Machine-learning estimates for possibly hypothetical materials:

La6Ag2Al [Immm], (100) surface | ML-r²SCAN | vacuum work function 2.73 eV
GeNi [P4/nmm, tetragonal], (103) surface | ML-r²SCAN | vacuum work function 4.72 eV
Al(100)/1L TiS₃ junction | ML-r2SCAN+rVV10 | unrelaxed W_sep 2.41 J/m^2
Li₃Zn₄GaAl₂Sn₁₀S₁₀ [Cm, monoclinic] | ML-r2SCAN+rVV10 | ΔEf -0.66 eV atom⁻¹